Approximate values from a learned model for known or invented materials

[ML-r²SCAN+rVV10] non-crystalline (K₂O)₀.₃₉₇(Nb₂O₅)₀.₂₅₆(ZrO₂)₀.₃₄₇ (remark: a learned potential made the glass): modulus of elasticity in tension = 44.1 GPa
[ML-r²SCAN+rVV10] non-crystalline In₂₉Ge₂₂Se₄₉ (remark: a learned potential made the glass): modulus of elasticity in tension = 34.9 GPa
[ML-r²SCAN+rVV10] non-crystalline (SiO₂)₀.₈₉₅(Al₂O₃)₀.₀₅₃(CaO)₀.₀₅₃ (remark: a learned potential made the glass): modulus of elasticity in tension = 70 GPa
[ML-r²SCAN+rVV10] amorphous Co52B48 oxynitride with 29% N (remark: a learned potential made the glass): modulus of elasticity in tension = 86 GPa
[ML-r²SCAN+rVV10] non-crystalline Si₁₁Te₄₁Se₄₈ (remark: a learned potential made the glass): modulus of elasticity in tension = 15.4 GPa
[ML-r²SCAN+rVV10] non-crystalline Si₀.₉₁Al₀.₀₉O₀.₆₇₂N₀.₈₅₅ (remark: a learned potential made the glass): modulus of elasticity in tension = 180 GPa
[ML-r²SCAN+rVV10] non-crystalline (ZnO)₀.₅₃₃(Al₂O₃)₀.₁₄₈(ZrO₂)₀.₂₈₄(In₂O₃)₀.₀₃₆ (remark: a learned potential made the glass): modulus of elasticity in tension = 114 GPa
[ML-r2SCAN] amorphous Zr69Co12Mo9Al10 (remark: a learned potential made the glass; the modulus is about 15% above a fully relaxed glass's): modulus of elasticity in tension = 80 GPa
[ML-r²SCAN+rVV10] non-crystalline (SiO₂)₀.₈₉₅(B₂O₃)₀.₀₇₂(Al₂O₃)₀.₀₃₃ (remark: a learned potential made the glass): modulus of elasticity in tension = 61 GPa
[ML-r²SCAN+rVV10] non-crystalline Zn₈Si₉₂ (remark: a learned potential made the glass): modulus of elasticity in tension = 98 GPa
[ML-r²SCAN+rVV10] amorphous Ca68Hf32 oxide (remark: a learned potential made the glass): modulus of elasticity in tension = 87 GPa
[ML-r²SCAN+rVV10] amorphous Hf62Zn38 oxynitride with 64% N (remark: a learned potential made the glass): modulus of elasticity in tension = 140 GPa
[ML-r²SCAN+rVV10] non-crystalline (TiO₂)₀.₄₆₄(TeO₂)₀.₄₃₁(Al₂O₃)₀.₁₀₅ (remark: a learned potential made the glass): modulus of elasticity in tension = 75 GPa
[ML-r²SCAN+rVV10] non-crystalline (HfO₂)₀.₇₀₄(SnO₂)₀.₂₅₅(P₂O₅)₀.₀₂(MgO)₀.₀₂ (remark: a learned potential made the glass): modulus of elasticity in tension = 137 GPa
[ML-r²SCAN+rVV10] non-crystalline Mo₃₆As₁₈Sb₁₈Se₂₈ (remark: a learned potential made the glass): modulus of elasticity in tension = 61 GPa
[ML-r2SCAN] amorphous Co37Fe20Ta26Nb17 (remark: a learned potential made the glass; the modulus is about 15% above a fully relaxed glass's): modulus of elasticity in tension = 149 GPa